Machine-learning estimates, not calculations

formula	theory	remark	ideal work of separation (W_sep) [J m-2]
Pd₁₃Te₃(111) (Fd3̄m) on a HoTl(111) (Pm3̄m) substrate	ML-estimated r²SCAN+rVV10	-	3.69
AuSn(0001) (P6₃/mmc) on an Ag₂SO₄(001) (Fddd) substrate	ML-estimated r²SCAN+rVV10	this method failed a lab check: work of separation	0.87
Co₂MnAl(100) (Fm3̄m) on a FePt(100) (P4/mmm) substrate	ML-estimated r²SCAN+rVV10	-	5.33
YPt₃(110) (Pm3̄m) on a LaNi₂(110) (Fd3̄m) substrate	ML-estimated r²SCAN+rVV10	-	3.98
R-3c LaCuO3(10-14) on F-43m GaAs(110)	ML-estimated r²SCAN+rVV10	this method failed a lab check: work of separation	1.97
ZnTe(110) (F4̄3m) on a CuInSe₂(101) (I4̄2d) substrate	ML-estimated r²SCAN+rVV10	-	0.34
LaSe(100) (Fm3̄m) on a NaBr(110) (Fm3̄m) substrate	ML-estimated r²SCAN+rVV10	this method failed a lab check: work of separation	0.45
SrTl(100) (Pm3̄m) on a CaMg₂Sb₂(0001) (P3̄m1) substrate	ML-estimated r²SCAN+rVV10	this method failed a lab check: work of separation	0.96
P42/nmc HgI2(001) on I4/mmm Sr4As2O(001)	ML-estimated r²SCAN+rVV10	-	0.67
F-43m NiMnSb(111) on I41/a BaWO4(112)	ML-estimated r²SCAN+rVV10	this method failed a lab check: work of separation	1.28
Mo₂C(101) (Pbcn) on a KSmS₂(0001) (R3̄m) substrate	ML-estimated r²SCAN+rVV10	this method failed a lab check: work of separation	0.83
Cu₃Au(110) (Pm3̄m) on a Ni₂In₃(101̄0) (P3̄m1) substrate	ML-estimated r²SCAN+rVV10	-	2.89
B(101̄1) (R3̄m) on a BaMg₂Bi₂(0001) (P3̄m1) substrate	ML-estimated r²SCAN+rVV10	-	2.13
Ba₃In₂O₆(001) (I4/mmm) on an Ag₃PO₄(100) (P4̄3n) substrate	ML-estimated r²SCAN+rVV10	-	1.06
BaPdS₂(010) (Cmcm) on a Ba₂PdF₆(111) (Cmce) substrate	ML-estimated r²SCAN+rVV10	-	0.96
R-3m As(0001) on P21/c PrCuS2(001)	ML-estimated r²SCAN+rVV10	this method failed a lab check: work of separation	0.41
I41/amd YSi2(103) on Pm-3m MgAu(110)	ML-estimated r²SCAN+rVV10	-	1.6
Fm-3m Ir2P(100) on R-3m Al4C3(0001)	ML-estimated r²SCAN+rVV10	this method failed a lab check: work of separation	3.53
MgSe(100) (Fm3̄m) on a BaTe₃(001) (P4̄2₁m) substrate	ML-estimated r²SCAN+rVV10	-	0.28
PtSe₂(0001) (P3̄m1) on a NbIr₃(111) (Pm3̄m) substrate	ML-estimated r²SCAN+rVV10	-	1.92
Ga(111) (Cmce) on a Rb₂P₃(111) (Fmmm) substrate	ML-estimated r²SCAN+rVV10	this method failed a lab check: work of separation	0.84
YZn(111) (Pm3̄m) on a HgI₂(001) (P4₂/nmc) substrate	ML-estimated r²SCAN+rVV10	this method failed a lab check: work of separation	2.15
HfO₂(111) (P2₁/c) on a HgCdTe₂(100) (P4̄m2) [zincblende (110)] substrate	ML-estimated r²SCAN+rVV10	-	0.43
Pm-3m ZrRu(110) on P-4m2 InGaP2(112) [zincblende (110)]	ML-estimated r²SCAN+rVV10	this method failed a lab check: work of separation	2.8
V(100) (Im3̄m) on a CdCN₂(112̄0) (R3̄m) substrate	ML-estimated r²SCAN+rVV10	this method failed a lab check: work of separation	2.37
TiAl(001) (P4/mmm) on an AlSb(110) (F4̄3m) substrate	ML-estimated r²SCAN+rVV10	this method failed a lab check: work of separation	2.64
Fe₃Al(100) (Fm3̄m) on a ZrSi₂(001) (Cmcm) substrate	ML-estimated r²SCAN+rVV10	-	3.4
Cu₃Al(100) (Pmmn) on an AgCoO₂(0001) (P6₃/mmc) substrate	ML-estimated r²SCAN+rVV10	this method failed a lab check: work of separation	2.35
Pm-3m LuMg(110) on P6/mmm NbB2(10-11)	ML-estimated r²SCAN+rVV10	-	2.99
HoHg(111) (Pm3̄m) on a TaNi₃(010) (Pmmn) substrate	ML-estimated r²SCAN+rVV10	-	3.76
NiSi₂(111) (Fm3̄m) on a W(100) (Im3̄m) substrate	ML-estimated r²SCAN+rVV10	-	4.85
I-4 Zr3Te(100) on P-43m Cu3VSe4(100)	ML-estimated r²SCAN+rVV10	this method failed a lab check: work of separation	1.87